Surrogate-model predictions

LaRh2(100) deposited on Ti2AlN(0001) / ML-r2SCAN+rVV10 / work of separation 4.05 J/m²
Sc2C(01-11) deposited on HfSiO4(101) / ML-r2SCAN+rVV10 (remark: this method failed a lab check: work of separation) / work of separation 2.01 J/m²
Bi3Se4(0001) deposited on YPd3(111) / ML-r2SCAN+rVV10 / work of separation 1.78 J/m²
LuS(100) deposited on Nb5Si3(110) / ML-r2SCAN+rVV10 / work of separation 2.13 J/m²
Pm-3m SrMg(111) on I4/mmm Pa(101) / ML-r2SCAN+rVV10 / work of separation 1.98 J/m²
WB(001) deposited on K2PtS2(001) / ML-r2SCAN+rVV10 (remark: this method failed a lab check: work of separation) / work of separation 0.47 J/m²
LaB6(111) deposited on K3P(0001) / ML-r2SCAN+rVV10 (remark: this method failed a lab check: work of separation) / work of separation 0.99 J/m²
ZrNi3(0001) deposited on Cu2O(111) / ML-r2SCAN+rVV10 (remark: this method failed a lab check: work of separation) / work of separation 2.67 J/m²
P-6m2 NbN(10-10) on P-3m1 BaMg2P2(10-11) / ML-r2SCAN+rVV10 (remark: this method failed a lab check: work of separation) / work of separation 0.84 J/m²
SnSe(100) (Pnma) deposited on Te2O5(100) / ML-r2SCAN+rVV10 / work of separation 1.09 J/m²
CuBr(100) deposited on Ba2SnO4(001) / ML-r2SCAN+rVV10 / work of separation 0.71 J/m²
R-3c Ni3C(10-14) on Pm-3m Sc3InN(100) / ML-r2SCAN+rVV10 / work of separation 3.76 J/m²
R-3c IrF3(10-11) on R-3c Al2O3(01-12) / ML-r2SCAN+rVV10 / work of separation 1.46 J/m²
LaMg3(100) deposited on ZrSi(111) / ML-r2SCAN+rVV10 / work of separation 1.89 J/m²
V3Si(100) deposited on AgInTe2(001) / ML-r2SCAN+rVV10 (remark: this method failed a lab check: work of separation) / work of separation 2.44 J/m²
F-43m InSb(111)A on P63/mmc SrAgP(0001) / ML-r2SCAN+rVV10 / work of separation 1.16 J/m²
CoPt(101) deposited on TiAlN2(110) [rock salt (100)] / ML-r2SCAN+rVV10 / work of separation 2.36 J/m²
Cmc21 Ag5SbS4(110) on P212121 BaGeO3(001) / ML-r2SCAN+rVV10 / work of separation 0.37 J/m²
Pm-3m LuPd(100) on P63mc PbI2(0001) [4H polytype] / ML-r2SCAN+rVV10 (remark: this method failed a lab check: work of separation) / work of separation 1.13 J/m²
P63/mmc Cr2AlC(0001) on Pnma Sr2Si(001) / ML-r2SCAN+rVV10 (remark: this method failed a lab check: work of separation) / work of separation 2.3 J/m²
LuRh2(111) deposited on TiIr3(100) / ML-r2SCAN+rVV10 / work of separation 5.01 J/m²
HfW2(110) deposited on IrO2(110) / ML-r2SCAN+rVV10 / work of separation 5 J/m²
R-3m Y2C(10-14) on Pnma SrRuO3(010) / ML-r2SCAN+rVV10 / work of separation 4.04 J/m²
PrHg(110) deposited on Sb(0001) / ML-r2SCAN+rVV10 / work of separation 1.27 J/m²
GaGeTe(0001) deposited on TiO2(110) (P42/mnm) / ML-r2SCAN+rVV10 / work of separation 0.18 J/m²
Pm-3m AuZn(110) on Pm-3m Cu3Au(110) / ML-r2SCAN+rVV10 / work of separation 2.66 J/m²
V3B2(100) deposited on ScSb(100) / ML-r2SCAN+rVV10 / work of separation 2.94 J/m²
P63/mmc Co(0001) on Cmcm YGe(010) / ML-r2SCAN+rVV10 / work of separation 3.22 J/m²
TaN(10-10) (P-62m) deposited on cubic LaAlO3(110) / ML-r2SCAN+rVV10 (remark: this method failed a lab check: work of separation) / work of separation 3.01 J/m²
RbH(110) deposited on Sc2Te3(001) / ML-r2SCAN+rVV10 / work of separation 0.9 J/m²
Pm-3m TmIn3(110) on Fm-3m Cu(111) / ML-r2SCAN+rVV10 / work of separation 2.33 J/m²
NbSb2(10-1) deposited on V5Si3(100) / ML-r2SCAN+rVV10 / work of separation 2.71 J/m²